Output of a DFT surrogate for real and hypothetical materials (not calculations).

compound & space group & method & conduction-electron spin splitting [meV] \\
\hline
cubic ZnBe$_{3}$Se$_{4}$ & P$\bar{4}$3m, #215 & ML-r²SCAN + SOC & 0 \\
monoclinic AlBaPSe$_{4}$ & P2$_{1}$/m, #11 & ML-r²SCAN + SOC & 0 \\
cubic NaSrRhH$_{6}$ & F$\bar{4}$3m, #216 & ML-r²SCAN + SOC & 0 \\
orthorhombic LiSr$_{2}$Al(CN$_{2}$)$_{4}$ & P2$_{1}$2$_{1}$2$_{1}$, #19 & ML-r²SCAN + SOC & 0 \\
triclinic C$_{14}$H$_{8}$N$_{4}$S$_{6}$ & P$\bar{1}$, #2 & ML-r²SCAN + SOC & 0 \\
monoclinic H$_{16}$C$_{7}$N$_{10}$O$_{11}$ & P2$_{1}$, #4 & ML-r²SCAN + SOC & 0 \\
rhombohedral Cs$_{3}$ZnCl$_{5}$ & R$\bar{3}$c, #167 & ML-r²SCAN + SOC & 0 \\
cubic ZnCo$_{2}$Se$_{4}$ & Fd$\bar{3}$m, #227 & ML-r²SCAN + SOC & 0 \\
triclinic C$_{12}$H$_{14}$N$_{2}$O$_{4}$SZn & P$\bar{1}$, #2 & ML-r²SCAN + SOC & 0 \\
tetragonal K$_{8}$Cd$_{4}$Si$_{3}$GeTe$_{16}$ & I$\bar{4}$2m, #121 & ML-r²SCAN + SOC & 0 \\
triclinic C$_{14}$H$_{16}$ & P$\bar{1}$, #2 & ML-r²SCAN + SOC & 0 \\
monoclinic Zr$_{6}$Si$_{2}$O$_{15}$ & Cm, #8 & ML-r²SCAN + SOC & 1 \\